Ge2 Sb4 Si1 Sn1 (I-4, no. 82), Va_Si defect; ML-r2SCAN with HSE06 band edges (remark: further charges may be stable); transition level above valence band (0/-1) 0.15 eV